Estimated by a model fitted to DFT

| Crystal | Symmetry | Case | Theory | Remark | Result |
|---|---|---|---|---|---|
| InGaAs2 | P-4m2 | interstitial Hf diffusion, ordered zinc-blende, charge 0 | surrogate r2SCAN | - | migration barrier 1.09 eV |
| monoclinic ZrO2 | P21/c | nearest-neighbor pair of a Li atom occupying a Zr site and B replacing a Zr atom | ML-predicted HSE06 | - | binding energy (positive if they attract) (Fermi level at the host's own trapped hole's level) 1.12 eV |
| HfZrO4 | Pc | complex of substitutional sulfur on the oxygen sublattice and scandium replacing a zirconium atom, an ordered alloy | surrogate HSE06 | - | binding energy of the +1 complex 0.76 eV |
| In2O3 | Ia-3 | Re_In with a neighbouring V_In carrying total charge -3, bixbyite | ML-estimated HSE06 | - | energy barrier for diffusion (excluding formation) 2.73 eV |
| GaN | - | As_int^+5, wurtzite | surrogate HSE06 | - | activation energy for migration 2.22 eV |
| α-Al2O3 | - | complex of substitutional iodine on the oxygen sublattice and an extra, interstitial oxygen atom | surrogate HSE06 | shallow levels aren't counted | transition level for +3/+2 relative to the VBM 0.8 eV |
| rutile (TiO2) | - | Cl on O's site next to Zr on Ti's site | ML-HSE06 | - | energy gain upon Cl_O(+3) + Zr_Ti(0) → Cl_O–Zr_Ti(+3) -0.15 eV |
| β-Si3N4 | - | O on N's site next to Sr on Si's site | estimated HSE06 | - | binding energy of the complex formed via O_N(-1) + Sr_Si(-2) → O_N–Sr_Si(-3) 0.22 eV |